Co2FeGeO6 [R3], (0001) surface by ML-r2SCAN meta-GGA -> surface formation energy 1.16 J/m²
RbI₂F(111) [P4/mmm] by ML-r2SCAN+rVV10 -> surface formation energy 0.20 J/m²